Values estimated by a neural network (not simulated directly).

Calculations on the point defect Vac<sub>Y</sub> (q = 0) in YH<sub>2</sub> in Fm-3m (Y-rich) with ML-r2SCAN yield an E<sub>f</sub> of 3.50 eV.
With ML-r2SCAN, we obtain for the point defect Vac<sub>O</sub> (q = 0) in C<sub>8</sub>H<sub>9</sub>N<sub>3</sub>O in P-1 (O-rich) an E<sub>f</sub> of 2.97 eV.
Calculations on the point defect Vac<sub>N</sub> (q = 0) in Ac<sub>4</sub>Ga<sub>2</sub>PN<sub>5</sub> in C2/c (N-rich) with ML-r2SCAN yield an E<sub>f</sub> of 2.22 eV.
With ML-r2SCAN, we obtain for the point defect Vac<sub>N</sub> (q = 0) in SrMg<sub>2</sub>N<sub>2</sub> in I4/mcm (N-rich) an E<sub>f</sub> of 3.63 eV.
With ML-r2SCAN, we obtain for the point defect Vac<sub>O</sub> (q = 0) in Ca<sub>4</sub>TiSn<sub>3</sub>O<sub>12</sub> in R3c (O-rich) an E<sub>f</sub> of 4.55 eV.
With ML-r2SCAN, we obtain for a neutral Ru vacancy in RuReO4 in Pnc2 (Ru-rich) an E<sub>f</sub> of 1.74 eV.
Calculations on the point defect Vac<sub>Si</sub> (q = 0) in Sc<sub>2</sub>MnFeCo<sub>2</sub>Si<sub>4</sub> in Cmc2<sub>1</sub> (Si-rich) with ML-r2SCAN yield an E<sub>f</sub> of 2.73 eV.
With ML-r2SCAN, we obtain for the point defect Vac<sub>N</sub> (q = 0) in Mg<sub>12</sub>GeP<sub>3</sub>N<sub>4</sub> in Im-3m (N-rich) an E<sub>f</sub> of 2.38 eV.
With ML-r²SCAN+rVV10, we obtain for the point defect Vac<sub>Se</sub> (q = 0) in SrCu<sub>2</sub>Se<sub>2</sub> in I4<sub>1</sub>/amd (Se-rich) an E<sub>f</sub> of 3.21 eV.
Calculations on the point defect Vac<sub>S</sub> (q = 0) in BeZnS<sub>2</sub> in P-4m2 (S-rich) with ML-r²SCAN+rVV10 yield an E<sub>f</sub> of 4.08 eV.
Calculations on the point defect Vac<sub>Al</sub> (q = 0) in TaCo<sub>13</sub>Pd<sub>2</sub>Al<sub>4</sub> in C2/m (Al-rich) with ML-r2SCAN yield an E<sub>f</sub> of 2.63 eV.
Calculations on the point defect Vac<sub>Be</sub> (q = 0) in Be<sub>2</sub>GeSi in P2<sub>1</sub>/m (Be-rich) with ML-r2SCAN yield an E<sub>f</sub> of 0.63 eV.
Calculations on the point defect Vac<sub>Sc</sub> (q = 0) in Sc<sub>2</sub>Sn<sub>2</sub>S<sub>7</sub> in Fd-3m (Sc-rich) with ML-r2SCAN yield an E<sub>f</sub> of 7.70 eV.
Calculations on a neutral Te vacancy in MgBe4Te5 in I-4 (Te-rich) with ML-r²SCAN+rVV10 yield an E<sub>f</sub> of 4.19 eV.
Calculations on a neutral Re vacancy in La2Ac2ReHg2 in C2/m (Re-rich) with ML-r2SCAN yield an E<sub>f</sub> of 0.48 eV.
With ML-r2SCAN, we obtain for a neutral O vacancy in BaIr2O6 in R3 (O-rich) an E<sub>f</sub> of 2.18 eV.
With ML-r2SCAN, we obtain for the point defect Vac<sub>Sc</sub> (q = 0) in ScBe<sub>2</sub>C<sub>2</sub> in P-3m1 (Sc-rich) an E<sub>f</sub> of 5.89 eV.
With ML-r2SCAN, we obtain for the point defect Vac<sub>N</sub> (q = 0) in Li<sub>6</sub>SrHf<sub>2</sub>Zr<sub>2</sub>N<sub>8</sub> in R-3m (N-rich) an E<sub>f</sub> of 3.90 eV.
Calculations on the point defect Vac<sub>F</sub> (q = 0) in Sr<sub>5</sub>Hf<sub>5</sub>F<sub>17</sub> in Pnnm (F-rich) with ML-r2SCAN yield an E<sub>f</sub> of 6.17 eV.
With ML-r²SCAN+U, we obtain for a neutral O vacancy in CrInSbO6 in P42nm (O-rich) an E<sub>f</sub> of 2.72 eV.
With ML-r2SCAN, we obtain for the point defect Vac<sub>C</sub> (q = 0) in Hf<sub>2</sub>Zr<sub>4</sub>Ru<sub>4</sub>C<sub>7</sub> in R-3m (C-rich) an E<sub>f</sub> of 0.51 eV.
Calculations on the point defect Vac<sub>N</sub> (q = 0) in CrRe<sub>4</sub>N<sub>3</sub> in P-6m2 (N-rich) with ML-r2SCAN yield an E<sub>f</sub> of 1.33 eV.
With ML-r2SCAN, we obtain for the point defect Vac<sub>H</sub> (q = 0) in Ca<sub>2</sub>(SO<sub>3</sub>)<sub>2</sub>·H<sub>2</sub>O in Pbcn (H-rich) an E<sub>f</sub> of 2.49 eV.
Calculations on the point defect Vac<sub>Ga</sub> (q = 0) in Ba<sub>4</sub>Ga<sub>2</sub>Se<sub>2</sub>S<sub>5</sub> in P4/mbm (Ga-rich) with ML-r²SCAN+rVV10 yield an E<sub>f</sub> of 4.42 eV.
With ML-r2SCAN, we obtain for a neutral Fe vacancy in ZrFeSb in P63mc (Fe-rich) an E<sub>f</sub> of -0.09 eV.
With ML-r2SCAN, we obtain for the point defect Vac<sub>Ti</sub> (q = 0) in TiO<sub>2</sub> in Pbcn (Ti-rich) an E<sub>f</sub> of 13.96 eV.
With ML-r2SCAN, we obtain for a neutral O vacancy in Y5Mo2O12 in C2/m (O-rich) an E<sub>f</sub> of 4.91 eV.
Calculations on the point defect Vac<sub>C</sub> (q = 0) in ZrSbAlC in P6<sub>3</sub>mc (C-rich) with ML-PBEsol yield an E<sub>f</sub> of 1.82 eV.
With ML-r²SCAN+rVV10, we obtain for the point defect Vac<sub>Cu</sub> (q = 0) in CuGaGeP<sub>3</sub> in I-4 (Cu-rich) an E<sub>f</sub> of 1.86 eV.
With ML-r2SCAN, we obtain for the point defect Vac<sub>Pt</sub> (q = 0) in PtAl<sub>2</sub>Si<sub>2</sub>O<sub>7</sub>F<sub>2</sub> in Pnma (Pt-rich) an E<sub>f</sub> of 1.81 eV.
Calculations on a neutral Nd monovacancy in tetragonal NdNi₂Si₂ in I4/mmm (Nd-rich) with ML-r2SCAN yield an E<sub>f</sub> of 4.84 eV.
Calculations on the point defect Vac<sub>Se</sub> (q = 0) in ZnScInSe<sub>3</sub> in P2<sub>1</sub>/m (Se-rich) with ML-r2SCAN yield an E<sub>f</sub> of 2.74 eV.